La3YO6 in #148, Ir-for-O substitution, at the defect's most favorable μ limit / ML-r2SCAN with HSE06 band edges (remark: further charges may be stable) / ΔHf (EF = E_VBM + Eg/2) 2.99 eV